Estimates for ideal, clean interfaces

Crystal; Functional; Remark; Work of separation [J m⁻²]
rhombohedral Ti₈C₅ (01-12) on tetragonal Ba₂CaWO₆ (110); estimated r²SCAN+rVV10; this method failed a lab check: work of separation; 2.76
rock-salt InTe (100) on cubic MgAu (110); estimated r²SCAN+rVV10; -; 1.07
chalcopyrite AgAlTe₂ (110) on orthorhombic BaZnOS (110); estimated r²SCAN+rVV10; -; 0.99
orthorhombic LaRh (010) on monoclinic As₂Te₃ (100); estimated r²SCAN+rVV10; this method failed a lab check: work of separation; 1.37
hexagonal Ti (0001) on trigonal TiS₂ (0001); estimated r²SCAN+rVV10; this method failed a lab check: work of separation; 3.34
orthorhombic Ba₂PdF₆ (100) on cubic HfPdSn (100); estimated r²SCAN+rVV10; -; 1.98
tetragonal Nb₅Te₄ (110) on monoclinic NbTe₂ (10-1); estimated r²SCAN+rVV10; -; 0.48
Zr(0001) on Mo-ended MoB2(0001) (rhombohedral MoB2 structure); estimated r²SCAN+rVV10; this method has passed no lab check, and failed one on pairs that react; 4.15
orthorhombic LaGaO₃ (100) on zinc-blende BeTe (100); estimated r²SCAN+rVV10; -; 1.51
antifluorite Be₂C (111) on rhombohedral Ba₃Nb₂O₈ (0001); estimated r²SCAN+rVV10; -; 0.62
P63/mmc RhTe(10-10) on Fm-3m AgBr(100); estimated r²SCAN+rVV10; this method failed a lab check: work of separation; 0.4
B2 PrMg (110) on cubic Cu₃TaSe₄ (100); estimated r²SCAN+rVV10; this method failed a lab check: work of separation; 1.55
Au (001) on a Ti-terminated Ti₂SC (0001) substrate; estimated r²SCAN+rVV10; this method has passed no lab check, and failed one on pairs that react; 4.39
tetragonal MnAl (001) on tetragonal Ta₂B (001); estimated r²SCAN+rVV10; -; 4.76
fcc Au (110) on tetragonal ZnF₂ (110); estimated r²SCAN+rVV10; this method failed a lab check: work of separation; 0.54
Ir (111) on a Ni₂Si (101) substrate; estimated r²SCAN+rVV10; this method has passed no lab check, and failed one on pairs that react; 4.64
I-42d CuAlSe2(110) on F-43m BeTe(110); estimated r²SCAN+rVV10; -; 1.17
tetragonal ZrH₂ (101) on antiperovskite Ti₃AlC (111); estimated r²SCAN+rVV10; -; 3.33
I41md TaAs(001) on P-3m1 MgBe2N2(0001); estimated r²SCAN+rVV10; this method failed a lab check: work of separation; 0.43
hexagonal Zr (0001) on palmierite-type Ba₃P₂O₈ (0001); estimated r²SCAN+rVV10; this method failed a lab check: work of separation; 0.76
L10 MnPt (110) on hexagonal Cr₂AlC (0001); estimated r²SCAN+rVV10; -; 4.84
cubic V₃Ge (100) on monoclinic Pd₇Se₂ (10-1); estimated r²SCAN+rVV10; -; 3.95
orthorhombic CuTe (001) on tetragonal Pd₄S (001); estimated r²SCAN+rVV10; -; 1.63
cubic TiN (100) on rhombohedral GaF₃ (10-14); estimated r²SCAN+rVV10; this method failed a lab check: work of separation; 1.17